Estimates, from a fitted model

Columns: ML-estimated elastic constant c13 [GPa]; ML-estimated melting point [kelvins]; ML-estimated Debye θ [K]
CuSc0.87Pb0.13TeO 47.1 1470 230
Ag2GaTbTe2Se2 34.4 1162 170
LaAlSe3 45.0 1446 250
CoC2 179 1638 740
Sr3MnNiO6 60 1961 430
InAsS4 22.3 900 200
Pb5RhCe 48.2 1049 150
CrGe2 59 1200 470
Ca(CsO)2 18.0 1157 200
Ga3Cr2Lu2C3O15 100 1594 440
LiKSeO4 19.4 902 310
Ti0.9Y0.1B1.97 92 3186 1100
BiCo 74 1178 240
TlFeTe2 16.6 902 140
Ca0.02Mn0.98Cl2 11.3 933 230
Rb1.8Mo5.97Cr0.03Se6 15.3 1288 190
AgDyO2 81 2053 270
P63/mmc F2 2.27 76.5 160
Mg2SF8 18.4 667 370
Ti3Mg 49.8 1449 420
CdO2 80 1272 370
NdSeI 18.0 1504 160
P4/nmm EuSF 46.4 1698 310
Er0.8Ho0.2 24.1 1625 180
P-3m1 Cd0.98Mn0.02O2H2 19.0 853 310
Ti3Ge 69 1851 380
Na3Lu3PF17 33.5 953 300
P63/mmc Ru0.92Os0.08 177 2481 530
Ca2Na2O3 40.8 1773 550
Mo0.9Cr0.1O1.97 164 1769 570
Tl2Zn3Sb2F18 21.1 802 240